# ML estimates for known or invented materials (not simulated directly)

Compound, Space group, Case, Functional, Remark, Result
Na3IrO6, R-3, "Ir_Na–Na_Ir double antisite, charge: 0", ML-r2SCAN meta-GGA, -, ΔE for site exchange of a nearby atom pair 3.26 eV
ScNbRh2(113) slab, P4/mmm, -, ML-r2SCAN meta-GGA, -, work function Φ 3.80 eV
TiPdGe on a Ga2AsSb(110) substrate, -, -, ML-r²SCAN with HSE06 band edges, this method failed a lab check, barrier height ΦBn 0.05 eV
C6H10N4O8P2Zn, P-1, -, ML-r²SCAN+rVV10, -, conduction-band effective mass 10.0 mₑ
Ba2Nb2O7, P-1, temperature: 300, ML-r2SCAN meta-GGA, -, "κL (avg., isotopically pure, 300 K, r2SCAN-BTE) 1.18 W/m·K"
La2P3N7, C2/c, -, ML-r2SCAN meta-GGA, -, conduction-band effective mass 1.57 mₑ
amorphous zirconia with a crystalline W3YN4 metal gate, -, -, ML-r2SCAN meta-GGA, a learned potential made the glass; this method failed a lab check, effective work function 3.80 eV
Y6HfZn2Co4Re2, P4/mmm, -, ML-r2SCAN meta-GGA, -, estimated energy band gap 0.00 eV
Sr4CoP4H16IrO16, P21/c, -, ML-r²SCAN+U+rVV10, -, valence-band hole effective mass 21.5 mₑ
CuNbF6, P42/mcm, -, ML-r²SCAN+rVV10, -, shear modulus 12.6 GPa
film of orthorhombic SrSn(010) on orthorhombic palladium diselenide (001), -, -, ML-r²SCAN+rVV10 with HSE06 band edges, this method failed a lab check, barrier height ΦBn 0.21 eV
I41/amd Sn(101) on Pmmn Cu3Sn(001), -, -, ML-r²SCAN+rVV10, this method failed a lab check, interfacial work of separation 1.42 J/m^2
Ti3C2Cl2–single-layer tungsten disulfide interface, -, -, ML-r²SCAN+rVV10, -, unrelaxed work of separation W_sep 0.29 J/m^2
Al0.125Ga0.875As0.8125P0.1875/Al0.8125Ga0.1875As0.25P0.75 on GaP(001), -, -, ML-HSE06 + spin-orbit coupling, this method failed a lab check, ΔEc (Al0.8125Ga0.1875As0.25P0.75 relative to Al0.125Ga0.875As0.8125P0.1875) -0.44 eV
film of hexagonal thulium(0001) on trigonal hafnium disulfide (0001), -, -, ML-r²SCAN+rVV10 with HSE06 band edges, this method failed a lab check; 4f levels left out, barrier height ΦBn 0.23 eV
Na8LiSmBi2Se3, P3, "selenium antisite on the samarium site, at the allowed chemical potentials that minimize its formation energy", ML-r²SCAN+rVV10 with HSE06 band edges, further charges may be stable, formation energy for EF in the middle of the band gap 2.26 eV
SnMn2, Cmcm, -, ML-r2SCAN meta-GGA, -, enthalpy of formation -0.01 eV atom⁻¹
amorphous Hf57Co43 oxynitride with 10% N, -, -, ML-r²SCAN+rVV10, a learned potential made the glass, modulus of elasticity in tension 135 GPa
CaC2O4, C2/m, evaluated at temperature T = 300 K, ML-r2SCAN meta-GGA, -, monoisotopic lattice thermal conductivity 3.8 W/m·K
SrCu2GaAl2, Cmcm, (131) surface, ML-r2SCAN meta-GGA, -, γ_surf 1.13 J/m^2
amorphous Si0.75Sr0.2B0.05Ox, -, -, ML-r²SCAN+rVV10, a learned potential made the glass, ΔE_form -3.04 eV atom⁻¹
"potassium tantalate/strontium stannate, pseudomorphic on K0.5Ag0.5TaO3(001)", -, -, an ML model of a dielectric-dependent hybrid + spin-orbit coupling, this method failed a lab check, ΔEc (SrSnO3 relative to KTaO3) 0.32 eV
film of body-centered tetragonal indium(101) on cubic lutetium oxide (110), -, -, ML-r²SCAN+rVV10 with HSE06 band edges, this method failed a lab check, barrier height ΦBn 1.90 eV
BaGeH2O4, P212121, -, ML-HSE06 hybrid DFT, -, ε_inf 2.80
Mn2VCr3O12, P-1, -, ML-r²SCAN+U, -, shear modulus 80 GPa
amorphous Sb37As17Ge9Sn37, -, -, ML-r²SCAN with HSE06's shift, a learned potential made the glass; this method failed a lab check, estimated Tauc-plot optical bandgap 0.27 eV
Zr2ON2, C2/m, zinc atom occupying a zirconium lattice site, "an ML model of the study of a defect (r²SCAN, against HSE06's band edges)", further charges may be stable, "defect formation energy (DFE) with EF at the center of the band gap, under defect-favoring growth conditions 3.75 eV"
Cu2HgIn2S5, Cm, nitrogen atom occupying a sulfur lattice site, ML-HSE06 hybrid DFT, further charges may be stable, acceptor level (0/1-) above Ev 0.02 eV
"Al0.9375Ga0.0625As0.375Sb0.625/cadmium selenide, pseudomorphic on GaSb(110)", -, -, ML-HSE06 + spin-orbit coupling, this method failed a lab check, ΔEc (CdSe relative to Al0.9375Ga0.0625As0.375Sb0.625) -1.10 eV
film of hexagonal titanium(10-10) on rhombohedral RbLuSe2(0001), -, -, ML-r²SCAN+rVV10 with HSE06 band edges, this method failed a lab check, barrier height ΦBn 2.69 eV
"barium titanate/SrSn0.5Zr0.5O3, pseudomorphic on KTaO3(001)", -, -, an ML model of a dielectric-dependent hybrid + spin-orbit coupling, this method failed a lab check, ΔEv (BaTiO3 relative to SrZr0.5Sn0.5O3) 0.98 eV
Y8SiTe3S3, R-3m, -, ML-r²SCAN+rVV10, -, Drude plasma energy ħΩ_p 2.36 eV